In place of calculations or measurements, all entries below give a machine-learned model's estimate of what the named method would yield. Some random noise has been added.

For B on a host lattice site located at the Si(110)/ScAl3 boundary (remark: an idealized interface), we find the ML-estimated r2SCAN segregation energy per dopant atom to be about -0.9 eV.
Question: For RuAl(110) deposited over Si at 10.1 atoms per nm² on ZrO2(111) (baddeleyite structure) (remark: not checked against measurements), what is the relaxed work of separation in ML-estimated r2SCAN? Answer: about 0.9 J/m².
For interstitial N placed at the amorphous Ta0.7Ga0.3O2.2-on-Si(001) interface (remark: an idealized interface; a learned potential made the glass), the ML-estimated r2SCAN segregation energy (minimum dopant energy over interface sites minus its energy within the semiconductor) is -1.1 eV.
When P substituting for Si placed at the Sn-on-SiGe(001) interface (remark: an idealized interface) is treated with ML-estimated r2SCAN, the best-site segregation energy is -0.5 eV.
Checked the ML-estimated HSE06 pair stabilization energy (energy saved by combining two neutral defects into a neutral complex) for a complex of an extra Ta atom between lattice sites and one Na atom in place of a host Si atom at nearest-neighbour separation in SiGe, ordered as zinc blende (the real alloy is random) and got about 2.5 eV.
Note that the ML-estimated HSE06 overall cluster binding energy (all species neutral, positive when more stable than the fully separated parts) for a cluster of two In and one Bi substituted next to a vacancy in germanium is 3.61 eV.
For the dopant segregation energy (best interface site relative to the semiconductor interior, negative if the interface is preferred) for an interface between BaSi6 and Si(001) containing Mg occupying one Si site (remark: an idealized interface), the ML-estimated r2SCAN value is -3.0 eV.
In this work, the relaxed work of separation for In(101) in contact with scheelite-type BaWO4(001) across an interface containing H impurities at 4.8e14 cm⁻² (remark: this method failed a lab check: a work of adhesion's change between two substrates) at the ML-estimated r2SCAN+rVV10 level is 0.40 J/m².
Checked the ML-estimated r2SCAN solute segregation energy (energy with the dopant at its preferred interface site less that with it in the semiconductor) for Be at a site normally held by Si at an interface site in the Rh/Si(111) stack (remark: an idealized interface) and got -2.09 eV.
For an interstitial N atom at the junction of Lu5Si3 and Si(001) (remark: an idealized interface), the interfacial segregation energy (energy at the preferred interface site, taking the semiconductor interior as zero) at the ML-estimated r2SCAN level of theory is -2.00 eV.
The ML-estimated HSE06 number for the neutral binding energy (referenced to the two isolated neutral defects, positive if pairing is favoured) of a pair of adjacent defects in Si (Fd-3m) comprising C at an interstitial site and substitutional Mg on the Si site is 2.56 eV.
According to ML-estimated r2SCAN, the segregation energy (best interface site versus semiconductor bulk, negative values favour pile-up) for an extra Fe atom between lattice sites where Au (fcc) meets Ge(001) (remark: an idealized interface) equals -1.21 eV.
For a system consisting of an interstitial W atom where Cu (fcc) meets Ge(110) (remark: an idealized interface), the ML-estimated r2SCAN segregation energy (negative when the best interface site is more stable than a site inside the semiconductor) is about -2.02 eV.
Within ML-estimated HSE06, the defect binding energy (pair and separate parts all uncharged, positive means bound) for W on the In sublattice and the Ru interstitial on neighbouring sites in InP (F-43m) comes to about 1.58 eV.
Evaluating the work of separation (relaxed separated slabs minus the joined interface, per unit area, with the impurity on its preferred side) for Al-ended 211 MAX-type Ti2AlN(0001) coated with TiAl(101), with Al impurities at 1.2e15 cm⁻² at the boundary (remark: this method has passed no lab check, and failed one on pairs that react) with ML-estimated r2SCAN+rVV10 gives about 2.44 J/m2.
ML-estimated HSE06 complex binding energy (sum of the two neutral formation energies minus that of the neutral pair) for Ge (Fd-3m) containing the B_i defect and one Cl atom in an interstitial position as nearest neighbours: 1.2 eV.
ML-estimated r2SCAN segregation energy per dopant atom for one In atom in place of a host Ge atom at the interface of Tl on Ge(110) (remark: an idealized interface): -1.0 eV.
ML-estimated HSE06 predicts the binding energy (energy released when two neutral defects form a neutral pair) for a complex of Ru at a site normally held by Hf and As occupying one O site at nearest-neighbour separation in polar orthorhombic HfO2 to be about 3.3 eV.
